Estimated by a model fitted to DFT

* hafnium oxide (HfO2) [No. 29], complex of a substitutional indium impurity at the hafnium site and the fluorine interstitial: estimated HSE06 (remark: shallow levels aren't counted) charge-state transition level (-/2-) referenced to the VBM 1.48 eV